orthorhombic Zr2HfCl6 (Pnn2, orthorhombic) was studied in ML-r2SCAN shifted to the HSE06 gap + spin-orbit coupling, where its real part of the complex refractive index at 589 nm equals 2.99.

Within ML-r2SCAN+rVV10 shifted to the HSE06 gap, triclinic N14H12Br2O2 (P-1, triclinic) is found to have a real part of the complex refractive index at 589 nm of 1.77.